A fitted model's guesses.

* monoclinic Na2MgO2 in C2/m, neutral V(O) center, O-rich: ML-r2SCAN+rVV10 defect formation energy 5.89 eV
* monoclinic LaNbSe4 in P2/c, neutral V(Se) center, Se-rich: ML-r2SCAN defect formation energy 1.89 eV
* trigonal LaIn5(BO3)6 in P-3, neutral V(O) center, O-rich: ML-r2SCAN defect formation energy 5.56 eV
* orthorhombic K2Pt3Se4 in Fddd, neutral V(Se) center, Se-rich: ML-r2SCAN+rVV10 defect formation energy 2.50 eV
* cubic Sc2SbSe in Fd-3m, neutral V(Sc) center, Sc-rich: ML-r2SCAN defect formation energy 1.03 eV
* rhombohedral Bi6OsO12 in R-3, neutral V(O) center, O-rich: ML-r2SCAN defect formation energy 1.57 eV
* Pt2AuB in R-3m, neutral Pt vacancy, Pt-rich: ML-r2SCAN defect formation energy 1.43 eV
* monoclinic LaBi2O4Br in P21/c, neutral V(O) center, O-rich: ML-r2SCAN defect formation energy 3.77 eV
* tetragonal Hf4VN4 in I4/m, neutral Vac(N) center, N-rich: ML-r2SCAN defect formation energy 3.88 eV
* tetragonal Mg4Te3S in P-4m2, neutral V(Te) center, Te-rich: ML-r2SCAN+rVV10 defect formation energy 3.85 eV
* monoclinic Rb2YNpS4 in P2/m, neutral V(S) center, S-rich: ML-r2SCAN defect formation energy 5.03 eV
* cubic LaPb3 in Pm-3m, neutral V(Pb) center, Pb-rich: ML-r2SCAN defect formation energy 0.63 eV
* Zn3CrVO7 in I4mm, neutral Cr vacancy, Cr-rich: ML-r2SCAN+U defect formation energy 7.12 eV
* orthorhombic Hf6Sc23In7N23 in Amm2, neutral V(N) center, N-rich: ML-r2SCAN defect formation energy 3.72 eV
* orthorhombic Ba3Al2N4 in Pnma, neutral V(N) center, N-rich: ML-r2SCAN defect formation energy 3.56 eV
* triclinic Cd10HgTe3I12Br4 in P1, neutral V(Hg) center, Hg-rich: ML-r2SCAN+rVV10 defect formation energy 1.58 eV
* Cs2AuCl in Cmcm, neutral Au vacancy, Au-rich: ML-r2SCAN+rVV10 defect formation energy 0.48 eV
* TlHf5N4 in R-3m, neutral Hf vacancy, Hf-rich: ML-r2SCAN defect formation energy 1.82 eV
* monoclinic MnTi2O2(PO4)2 in P21/c, neutral V(Mn) center, Mn-rich: ML-r2SCAN+U defect formation energy 4.80 eV
* orthorhombic Li2GeTe3 in Imm2, neutral V(Te) center, Te-rich: ML-r2SCAN+rVV10 defect formation energy 0.94 eV
* Sc2Cd2O in Fd-3m, neutral O vacancy, O-rich: ML-r2SCAN defect formation energy 6.71 eV
* tetragonal Cs3Hg2Cl2F5 in I4/mmm, neutral V(F) center, F-rich: ML-r2SCAN+rVV10 defect formation energy 3.62 eV
* tetragonal Pd5AgGe in P4/mmm, neutral V(Ag) center, Ag-rich: ML-r2SCAN defect formation energy 1.47 eV
* Sc2Ni2Hg in Cmmm, neutral Hg vacancy, Hg-rich: ML-r2SCAN defect formation energy 1.82 eV